Estimates from a network trained on simulations for materials that may not exist (not simulated directly)

Calculations on Ga<sub>8</sub>Ir<sub>3</sub>Pd<sub>3</sub> (space group #71) with ML-r2SCAN yield an elastic modulus c<sub>66</sub> of 69 GPa. Calculations on GaTe<sub>3</sub>Y (space group #9) with ML-r2SCAN+rVV10 yield an elastic modulus c<sub>66</sub> of 16 GPa. Calculations on BiInS<sub>6</sub>Y<sub>2</sub> (space group #15) with ML-r2SCAN yield an elastic modulus c<sub>66</sub> of 24 GPa. With ML-r2SCAN, we obtain for K2TlGaSn4 (space group Cc) an elastic modulus c<sub>66</sub> of 20 GPa.